Learned estimates of DFT results for real and hypothetical materials (not simulated directly).

[ML-r2SCAN+rVV10] Rh2P(100) (Fm-3m)/CdS(11-20) (P63mc) stack: d_min (film–substrate) = 2.35 Å
[ML-r2SCAN+rVV10] R-3m LiCoO2(10-14) on C2/m TiO(20-1): d_min (film–substrate) = 1.89 Å
[ML-r2SCAN+rVV10] P63/m Nb3S4(10-10) on Fm-3m Ir(111): d_min (film–substrate) = 2.38 Å
[ML-r2SCAN+rVV10] NaMgAs(101) (P4/nmm)/Hf3Si2(100) (P4/mbm) stack: d_min (film–substrate) = 2.59 Å
[ML-r2SCAN+rVV10] SrTa4O11(10-12) (P6322)/HfO2(001) (P42/nmc) stack: d_min (film–substrate) = 1.98 Å
[ML-r2SCAN+rVV10] Ta2Se(001) (P4/nmm)/ScAlN2(110) (Pmc21) [wurtzite (10-10)] stack: d_min (film–substrate) = 2.82 Å
[ML-r2SCAN+rVV10] K(110) (Im-3m)/YOF(0001) (R-3m) stack: d_min (film–substrate) = 2.76 Å
[ML-r2SCAN+rVV10] Hf(0001) (P63/mmc)/WB(001) (I41/amd) stack: d_min (film–substrate) = 2.29 Å
[ML-r2SCAN+rVV10] BaMg2As2(10-11) (P-3m1)/SrCaGe(001) (Pnma) stack: d_min (film–substrate) = 2.70 Å
[ML-r2SCAN+rVV10] 4H SiC(10-10)/Ti(10-11) (P63/mmc) stack, coincidence cell 3: d_min (film–substrate) = 2.06 Å
[ML-r2SCAN+rVV10] MoTe2(0001) (P63/mmc)/W2C(010) (Pbcn) stack: d_min (film–substrate) = 2.65 Å
[ML-r2SCAN+rVV10] KBr(100) (Fm-3m)/InGaSb2(001) (P-4m2) [zincblende (100)] stack: d_min (film–substrate) = 2.97 Å